Surrogate-model predictions

{"formula": "wurtzite ZnO", "case": "Y on Zn's site next to a vacancy of Zn", "xc": "ML-predicted HSE06", "binding energy (positive if they attract) (Y_Zn(+1) + v_Zn(0) → Y_Zn–v_Zn(+1)) [eV]": 0.54}
{"formula": "α-Al2O3", "case": "As_Al-C_Al complex", "xc": "ML-HSE06", "binding energy (positive if they attract) (As_Al(-2) + C_Al(-3) → As_Al–C_Al(-5)) [eV]": 1.3}
{"formula": "zinc-blende CdTe", "case": "single Ge atom replacing Cd as a nearest neighbour of F at an interstitial site", "xc": "ML-predicted HSE06", "pair binding energy (Ge_Cd(0) + F_i(-1) → Ge_Cd–F_i(-1)) [eV]": 0.21}
{"formula": "bulk 2H-MoS2", "case": "Ta_Mo-Cr_i complex", "xc": "ML-estimated HSE06", "binding energy (positive if they attract) (between neutral defects) [eV]": 1.89}
{"formula": "diamond-cubic Ge", "sg": "Fd-3m", "case": "vacancy of Ge next to interstitial K", "xc": "ML-estimated HSE06", "binding energy (positive if they attract) (v_Ge(-3) + K_i(+1) → v_Ge–K_i(-2)) [eV]": 1.39}
{"formula": "zinc-blende GaSb", "sg": "F-43m", "case": "F_i interstitial next to a nickel interstitial", "xc": "ML-predicted HSE06", "fixed-charge binding energy (q = +1) [eV]": 0.14}
{"formula": "zinc-blende AlAs", "case": "O_As substitution paired with a Cr atom at an interstitial site", "xc": "ML-predicted HSE06", "binding energy of the pair in charge state +2 [eV]": 0.1}
{"formula": "monoclinic ZrO2", "case": "Cd on Zr's site next to Ga on Zr's site", "xc": "ML-HSE06", "pair binding energy at total charge -1 [eV]": 0.91}
{"formula": "InGaZnO4", "sg": "P2/m", "case": "Mg_Zn-Y_Ga pair, an ordered alloy", "xc": "ML-HSE06", "binding energy evaluated at the conduction band's bottom [eV]": 0.01}
{"formula": "BN", "sg": "F-43m", "case": "Ga on the B site paired with Ga on the B site", "xc": "ML-HSE06", "binding energy of the pair in charge state 0 [eV]": -0.28}
{"formula": "cubic BAs", "sg": "F-43m", "case": "Be on B's site next to Cu on B's site", "xc": "ML-HSE06", "neutral complex dissociation energy [eV]": 0.6}
{"formula": "bixbyite In2O3", "case": "substitutional Fe on the In sublattice beside As at an In site", "xc": "ML-estimated HSE06", "complex binding energy for total charge +2 [eV]": 0.17}
{"formula": "zircon-type ZrSiO4", "case": "C_Zr-N_O complex", "xc": "ML-predicted HSE06", "charge-conserving binding energy for C_Zr(0) + N_O(+3) → C_Zr–N_O(+3) [eV]": 4.04}
{"formula": "diamond cubic silicon", "sg": "Fd3̄m", "case": "zinc at a substitutional site next to vanadium at an interstitial site", "xc": "surrogate DFT-HSE06", "binding energy (positive if they attract) (Zn_Si(-1) + vanadium_i(+2) → Zn_Si–vanadium_i(+1)) [eV]": 1.96}
{"formula": "zinc-blende InP", "sg": "F-43m", "case": "chlorine atom at an interstitial site paired with a nitrogen atom at an interstitial site", "xc": "ML-estimated HSE06", "binding energy for Cl_i(0) + N_i(0) → Cl_i–N_i(0) [eV]": 1.35}
{"formula": "monoclinic HfO2", "sg": "P21/c", "case": "Ag occupying one Hf site adjacent to the As-on-O substitution", "xc": "surrogate HSE06", "complex binding energy with E_F at the host's own trapped hole's level [eV]": 2.28}